# ML estimates

[ML-HSE06] BiIn3Te6 (space group P-1): electronic dielectric constant = 12
[ML-r2SCAN] RhIr5 (space group P-3m1, trigonal), (10-10)-oriented surface: surface energy σ = 3.0 J m⁻²
[ML-HSE06, on the structure from r2SCAN] Ca3ZnO4 (space group Cm, monoclinic): electronic contribution to the relative permittivity at the HSE06 level = 3.1
[ML-r2SCAN] Ca2Co3CuAs4 (space group P-4m2, tetragonal): plasma frequency = 3.2 eV
[ML-DD-RSH-CAM] Ba6HfNb4O18 (space group R-3m, rhombohedral), niobium-on-hafnium antisite defect (remark: further charges may be stable): (1-/0) acceptor level above the valence band = 4.8 eV
[an ML model of a learned potential] melt-quenched amorphous Ge–Si–Se–S (6 at.% Ge, 16 at.% Si, 69 at.% Se and 9 at.% S): mass per unit volume = 3.4 g/cm3
[ML-r2SCAN] TiSb/GaP (110) interface: specific interface energy γi = 0.6 J m⁻²
[ML-r2SCAN+rVV10] LiTaS2 (space group P63/mmc, hexagonal): bulk modulus K = 93 GPa